Estimated by a model fitted to DFT

cubic scandium oxide (space group Ia3̄, cubic), complex formed by a Mo-for-Sc substitution and Na in an interstitial position (Mo_Sc–Naᵢ) by ML-predicted HSE06 => pairing energy (Mo_Sc••• + Naᵢ• → (Mo_Sc-Naᵢ)••••, isolated defects minus complex) -0.57 eV
anatase titanium dioxide (space group I4₁/amd, tetragonal), complex formed by a Ba-for-Ti substitution and a Nb-for-Ti substitution (BaTi–NbTi) by estimated HSE06 => pairing energy (Ba_Ti•• + Nb_Ti• → (Ba_Ti-Nb_Ti)•••, isolated defects minus complex) -0.11 eV
4H-silicon carbide (space group P6₃mc, hexagonal), complex formed by a Hf-for-Si substitution and a Sn-for-Si substitution (HfSi–SnSi) by surrogate HSE06 => pairing energy (neutral defects, isolated defects minus complex) -0.1 eV
HfZrO4 (space group Pc), Fe on Zr's site next to Sr on Hf's site, an ordered alloy by surrogate HSE06 => pairing energy (Fe_Zr′ + Sr_Hf′′ → (Fe_Zr-Sr_Hf)′′′, isolated defects minus complex) -0.06 eV
hexagonal lanthanum oxide (space group P3̄m1, trigonal), complex formed by a Ca-for-La substitution and a Cd-for-La substitution (CaLa–CdLa) by surrogate HSE06 => pairing energy (Ca_La′ + Cd_La′′′ → (Ca_La-Cd_La)′′′′, isolated defects minus complex) -0.14 eV
aluminum nitride (AlN), complex formed by a Li-for-Al substitution and an Al vacancy (LiAl–VAl) by surrogate HSE06 => pairing energy (Li_Al′′ + V_Al× → (Li_Al-V_Al)′′, isolated defects minus complex) 0.23 eV
baddeleyite-type hafnium oxide, complex formed by a B-for-Hf substitution and a N-for-O substitution (BHf–NO) by ML-HSE06 => pairing energy (EF at the CBM, isolated defects minus complex) -0.46 eV
CuAu-type In₀.₅Ga₀.₅As, complex formed by a Sb-for-Ga substitution and vanadium in an interstitial position, ordered alloy structure by surrogate HSE06 => pairing energy (EF at the CBM, isolated defects minus complex) -0.01 eV